Surrogate-model predictions

ML-estimated r²SCAN+rVV10 gives the TmTl(111)/Zr2Ni(110) interface a work of separation per unit area of 3.2 J m⁻².